Estimated by a model fitted to DFT

| Crystal | Symmetry | Case | Method | Remark | Result |
|---|---|---|---|---|---|
| diamond cubic Si | Fd-3m | Se on Si's site next to interstitial Co | ML-HSE06 | shallow levels aren't counted | +2/+1 thermodynamic level (from VBM) 0.12 eV |
| bulk 2H-WS2 | - | Mg-on-W substitution and a single Re atom replacing W side by side | ML-predicted HSE06 | shallow levels aren't counted | transition level above valence band (0/-1) 0.19 eV |
| 4H-SiC | P63mc | complex of Cl at a C site and Ti at a Si site | ML-estimated HSE06 | shallow levels aren't counted | transition level above valence band (+3/+2) 1.33 eV |
| sapphire (Al2O3) | - | B on Al's site next to C on Al's site | estimated HSE06 | shallow levels aren't counted | transition level above valence band (-4/-5) 7.42 eV |
| beta-Si3N4 | P63/m | Sr-on-Si substitution and Si occupying one N site on neighbouring sites | ML-predicted HSE06 | shallow levels aren't counted | ε(-1/-3) referenced to the valence band edge 4.6 eV |
| bixbyite In2O3 | - | Ca substituting for In in the first coordination shell of a single La atom replacing In | ML-HSE06 | shallow levels aren't counted | transition level above valence band (+1/0) 0.5 eV |
| HfO2 | Pca21 | nearest-neighbor pair of a Cd_Hf substitution and Al replacing a Hf atom | ML-predicted HSE06 | shallow levels aren't counted | -1/-3 thermodynamic level (from VBM) 1.7 eV |
| h-BN | P63/mmc | Hf_B-V_N complex | surrogate HSE06 | shallow levels aren't counted | transition level above valence band (-1/-2) 5.51 eV |
| C | Fd-3m | extra, interstitial potassium atom next to a N_i interstitial | ML-HSE06 | shallow levels aren't counted | +1/0 ionization level above the VBM 1.83 eV |
| monoclinic Ga2O3 | - | C on the O sublattice with Ge occupying one Ga site as its nearest neighbour | ML-estimated HSE06 | shallow levels aren't counted | transition level for +1/0 relative to the VBM 3.14 eV |
| wurtzite AlN | P63mc | nearest-neighbor pair of a Cr interstitial and substitutional O on the N sublattice | estimated HSE06 | shallow levels aren't counted | position of the +4/+3 level above the VBM 0.05 eV |
| germanium | - | sulfur at a germanium site paired with interstitial oxygen | ML-HSE06 | shallow levels aren't counted | ε(+2/+1) referenced to the valence band edge 0.28 eV |